ML-r2SCAN on a learned potential's paths gives La interstitial migration in Au1 La3 Pt2 (Pnma, No. 62) (path: the easiest) a migration energy barrier of 0.67 eV. ML-r2SCAN on a learned potential's paths predicts that Sc migration by the vacancy mechanism in YSc2InBi2O9 (Cm) (charge: 3, path: the easiest) has a migration energy barrier of 2.48 eV. ML-HSE06 on a learned potential's paths gives La vacancy diffusion in La1 S6 Tm3 (P2$_1$/m, No. 11) (ion charge: 3, path: the easiest) a migration energy barrier of 1.60 eV. ML-HSE06 on a learned potential's paths predicts that Cu interstitial migration in Cu2 O4 Sn1 Zn1 (P6$_3$/m, No. 176) (ion charge: 1, path: the easiest) has a migration energy barrier of 0.22 eV. ML-r2SCAN+rVV10 on a learned potential's paths gives Te vacancy diffusion in Ru5 Ta3 Te2 Zn1 (P6$_3$mc, No. 186) (path: the easiest) a migration energy barrier of 1.87 eV. ML-r2SCAN on a learned potential's paths predicts that La migration by the vacancy mechanism in La7Ga3 (P63mc) (path: the easiest) has a migration energy barrier of 0.49 eV. ML-r2SCAN on a learned potential's paths gives Pd vacancy diffusion in Pd (P6$_3$/mmc, No. 194) (path: the easiest) a migration energy barrier of 0.87 eV. ML-HSE06 on a learned potential's paths gives Zn vacancy diffusion in Ge1 P4 Si1 Zn2 (I$\bar{4}$, No. 82) (ion charge: 2, path: the easiest) a migration energy barrier of 1.51 eV.